Neural-network predictions for possibly hypothetical materials (not calculations).

Ni(001) on YAlO3(100) (orthorhombic perovskite structure) | ML-r²SCAN+rVV10 (remark: this method failed a lab check) | interfacial work of separation: 1.74 J/m²
interface between AgMg(110) and polar orthorhombic hafnia-type zirconia(100) | ML-r²SCAN+rVV10 (remark: this method failed a lab check) | interfacial work of separation: 1.23 J/m²
interface between nickel(001) and rhenium diboride (11−20) | ML-r²SCAN+rVV10 (remark: this method failed a lab check) | interfacial work of separation: 5.25 J/m²
interface between aluminum(001) and lanthanum indate (010) | ML-r²SCAN+rVV10 (remark: this method failed a lab check) | interfacial work of separation: 2.63 J/m²
Au(111) on Ta2C(01−11) (anti-CdI2 structure) | ML-r²SCAN+rVV10 (remark: this method failed a lab check) | interfacial work of separation: 3.04 J/m²
interface between titanium aluminide (101) and molybdenum diboride (01−12) | ML-r²SCAN+rVV10 (remark: this method failed a lab check) | interfacial work of separation: 3.95 J/m²
interface between calcium(001) and rock salt-type tantalum nitride (001) | ML-r²SCAN+rVV10 (remark: this method failed a lab check) | interfacial work of separation: 1.48 J/m²
interface between CuAu(101) and baddeleyite-type zirconia(111) | ML-r²SCAN+rVV10 (remark: this method failed a lab check) | interfacial work of separation: 0.85 J/m²
Ni(111) on Zr-ended ZrB2(0001) (aluminium diboride structure) | ML-r²SCAN+rVV10 (remark: this method failed a lab check) | interfacial work of separation: 5.07 J/m²
interface between nickel monoaluminide (110) and SnO2-ended barium stannate (001) | ML-r²SCAN+rVV10 (remark: this method failed a lab check) | interfacial work of separation: 1.95 J/m²
interface between CuZn(110) and tin dioxide (110) | ML-r²SCAN+rVV10 (remark: this method failed a lab check) | interfacial work of separation: 1.53 J/m²
interface between thallium(0001) and lithium chloride (001) | ML-r²SCAN+rVV10 (remark: this method failed a lab check) | interfacial work of separation: 0.25 J/m²
interface between iridium(001) and Sn-ended titanium tin carbide (0001) | ML-r²SCAN+rVV10 (remark: this method failed a lab check) | interfacial work of separation: 4.22 J/m²
interface between nickel(111) and SrVO3(110) | ML-r²SCAN+rVV10 (remark: this method failed a lab check) | interfacial work of separation: 1.45 J/m²
interface between tantalum(110) and Mo-ended trimolybdenum silicide (001) | ML-r²SCAN+rVV10 (remark: this method failed a lab check) | interfacial work of separation: 4.63 J/m²
Ni(111) on TiN(110) (rock salt structure) | ML-r²SCAN+rVV10 (remark: this method failed a lab check) | interfacial work of separation: 3.60 J/m²